Ga2AsSb (110) with a HfB2 overlayer; ML-DFT-r2SCAN; specific interface energy γ_i: 1.93 J m⁻²
SiGe (001) with a Zr5Si3 overlayer; ML-DFT-r2SCAN; specific interface energy γ_i: 0.78 J m⁻²
TaIr on Ge(001); ML-DFT-r2SCAN; specific interface energy γ_i: 1.12 J m⁻²
β-Ga2O3 (100) with a TaPt2 overlayer; ML-DFT-r2SCAN; specific interface energy γ_i: 1.35 J m⁻²
O-terminated diamond (110) with a Na overlayer; ML-DFT-r2SCAN; specific interface energy γ_i: 0.18 J m⁻²
InAlP2 (110) with a PdSi overlayer; ML-DFT-r2SCAN; specific interface energy γ_i: 0.79 J m⁻²
ZnS (110) with a NbH2 overlayer; ML-DFT-r2SCAN; specific interface energy γ_i: 0.84 J m⁻²
AlP (001) with a Hf2Si overlayer; ML-DFT-r2SCAN; specific interface energy γ_i: 0.81 J m⁻²
GaP (110) with a WB2 overlayer; ML-DFT-r2SCAN; specific interface energy γ_i: 1.68 J m⁻²
InAs (001) with a Nb3Au2 overlayer; ML-DFT-r2SCAN; specific interface energy γ_i: 0.36 J m⁻²
InGaP2 (001) with a Zr2Pd overlayer; ML-DFT-r2SCAN; specific interface energy γ_i: -0.92 J m⁻²
Ga2AsSb (001) with a CaGe2 overlayer; ML-DFT-r2SCAN; specific interface energy γ_i: -0.24 J m⁻²
GaN (0001) with a LaSe overlayer; ML-DFT-r2SCAN; specific interface energy γ_i: 1.39 J m⁻²
Ga2AsSb (001) with a Pd3P overlayer; ML-DFT-r2SCAN; specific interface energy γ_i: 0.32 J m⁻²
V2AlC on SiGe(110); ML-DFT-r2SCAN; specific interface energy γ_i: 0.64 J m⁻²
InAlAs2 (001) with a NbIr overlayer; ML-DFT-r2SCAN; specific interface energy γ_i: 0.96 J m⁻²
Ga2AsP (001) with a Zr2Ni overlayer; ML-DFT-r2SCAN; specific interface energy γ_i: -0.75 J m⁻²
CdZnTe2 (110) with a Sc5Sn3 overlayer; ML-DFT-r2SCAN; specific interface energy γ_i: -0.31 J m⁻²
ZnTe (110) with an YGe overlayer; ML-DFT-r2SCAN; specific interface energy γ_i: -0.26 J m⁻²
CdZnTe2 (110) with a ScRh overlayer; ML-DFT-r2SCAN; specific interface energy γ_i: 0.45 J m⁻²
AlN (0001) with a ZrRu overlayer; ML-DFT-r2SCAN; specific interface energy γ_i: 2.39 J m⁻²
AlAs (110) with a Na overlayer; ML-DFT-r2SCAN; specific interface energy γ_i: -0.41 J m⁻²
C49-TiSi2 on InGaAs2(110); ML-DFT-r2SCAN; specific interface energy γ_i: 0.97 J m⁻²
SiGe (001) with a CoGa overlayer; ML-DFT-r2SCAN; specific interface energy γ_i: 0.65 J m⁻²